Estimated by a model fitted to DFT

Task: estimate the ML-estimated HSE06 hybrid DFT result for Bi on Si's site next to interstitial vanadium (V, which isn't a vacancy) in diamond cubic Si [Fd-3m] (remark: shallow levels aren't counted).
Answer: transition level above valence band (+1/0) 0.81 eV

Q: What does ML-r2SCAN give for Ge_Zn–V_Zn pair, q = 0 in ZnO (wurtzite)?
A: The activation energy for migration is 1.72 eV.

Q: What does surrogate r2SCAN give for the Pd interstitial, q = +2 in BN [F-43m] (zinc-blende)?
A: The kinetic barrier to long-range diffusion is 2.01 eV.

Task: estimate the surrogate HSE06 result for substitutional Ti on the Al site immediately neighbouring a single Be atom replacing Al in α-Al2O3 (remark: shallow levels aren't counted).
Answer: charge transition level (-1/-2) below the conduction band minimum 1.29 eV

Q: What does estimated HSE06 give for the O_In-Si_In complex in cubic In2O3?
A: The neutral complex dissociation energy is 1.58 eV.

Q: What does ML-HSE06 give for Ca at a site normally held by Al directly beside Si substituting for Al in B3 AlAs (remark: shallow levels aren't counted)?
A: The energy of the +1/0 transition above the valence band top is 0.03 eV.

Task: estimate the ML-predicted HSE06 result for interstitial Cl next to interstitial Cl in bixbyite Y2O3.
Answer: E_B (neutral) 0.99 eV

Q: What does ML-estimated HSE06 give for the As_Si substitutional defect directly beside an interstitial K atom in α-quartz SiO2 (remark: shallow levels aren't counted)?
A: The transition level above valence band (0/-2) is 7.1 eV.

Task: estimate the ML-predicted r2SCAN result for the +2 state of interstitial Pd atoms in LaAlO3 (rhombohedral).
Answer: migration energy 1.69 eV

Q: What does surrogate HSE06 give for the B_Hf-Sc_Hf complex in monoclinic HfO2 (remark: shallow levels aren't counted)?
A: The transition level above valence band (-2/-3) is 5.4 eV.

Q: What does surrogate HSE06 give for the As_Si-Te_C complex in 4H-SiC [P63mc]?
A: The complex binding energy with E_F at the conduction band's bottom is 0.55 eV.

Q: What does estimated HSE06 give for the nearest-neighbour configuration of B occupying one W site and F occupying one Se site in bulk 2H-WSe2 (remark: shallow levels aren't counted)?
A: The transition level above valence band (-1/-2) is 0.81 eV.

Task: estimate the ML-estimated HSE06 result for Au_int with charge 0 in HfSiO4 [I41/amd] (zircon-type).
Answer: migration energy 0.33 eV

Q: What does estimated HSE06 give for C at an interstitial site directly beside the Sb_C substitutional defect in C [Fd-3m]?
A: The binding energy with pair and constituents neutral is 4.89 eV.

Q: What does estimated HSE06 give for Fe substituting for Ga immediately neighbouring one Mn atom in place of a host Ga atom in wurtzite GaN [P63mc]?
A: The binding energy (Fermi level at the valence band's top) is 0.06 eV.

Q: What does ML-predicted HSE06 give for Ti-site Ni with an adjacent Ti vacancy in the +2 charge state in TiO2 [I41/amd] (anatase)?
A: The kinetic barrier to long-range diffusion is 2.43 eV.

Q: What does ML-r2SCAN give for Fe migration by the vacancy mechanism in ZnTe [F-43m] (zinc-blende, on Zn's site, paired with a vacancy of Zn, charge -2)?
A: The hopping barrier for long-range diffusion is 1.22 eV.

Q: What does surrogate r2SCAN give for P in interstitial configuration carrying total charge +3 in La2O3 [P-3m1] (hexagonal)?
A: The migration energy is 1.92 eV.

Q: What does estimated r2SCAN give for I_O with a neighbouring V_O, q = +1 in ZrO2 [P21/c] (monoclinic)?
A: The rate-limiting migration barrier is 2.81 eV.

Q: What does surrogate HSE06 give for the nearest-neighbour configuration of substitutional Ca on the Al site and substitutional Na on the Al site in wurtzite AlN [P63mc]?
A: The E_B (neutral) is 0.69 eV.

Q: What does ML-predicted HSE06 give for an extra N atom between lattice sites immediately neighbouring Y substituting for Ga in β-Ga2O3 (remark: shallow levels aren't counted)?
A: The transition level above valence band (+2/+1) is 1.25 eV.

Task: estimate the ML-r2SCAN result for mobile interstitial As with charge +3 in ZrSiO4 [I41/amd] (zircon-type).
Answer: migration barrier 1.29 eV

Task: estimate the ML-estimated HSE06 result for carbon in place of one phosphorus atom paired with a germanium atom occupying an indium site in zinc-blende InP.
Answer: binding energy, neutral complex from neutral partners 1.82 eV

Q: What does ML-predicted HSE06 give for the Be interstitial immediately neighbouring the Sn-on-Ge substitution in diamond-cubic Ge?
A: The binding energy (positive if they attract) (Sn_Ge(0) + Be_i(0) → Sn_Ge–Be_i(0)) is 0.16 eV.

Task: estimate the ML-predicted HSE06 result for Mn replacing a Ga atom next to a Cu_i interstitial in zinc-blende GaP.
Answer: fixed-charge binding energy (q = +1) 0.46 eV

Q: What does ML-predicted HSE06 give for one P atom in place of a host Sn atom immediately neighbouring Mg substituting for Sn in rutile SnO2 (remark: shallow levels aren't counted)?
A: The ε(+2/+1) − E_V is 0.15 eV.

Q: What does ML-predicted HSE06 give for the B_Ti-Ge_Ti pair in tetragonal SrTiO3 [I4/mcm]?
A: The Fermi-level-dependent binding energy at the conduction band's bottom is 0 eV.

Q: What does surrogate HSE06 give for a complex of one F atom in an interstitial position and the Mn-on-Zn substitution at nearest-neighbour separation in InGaZnO4 [P2/m] (an ordered alloy)?
A: The binding energy when E_F lies at the valence band's top is 0.1 eV.

Q: What does ML-estimated HSE06 give for an interstitial C atom adjacent to one Mn atom in an interstitial position in cuprite Cu2O?
A: The neutral complex dissociation energy is 2.72 eV.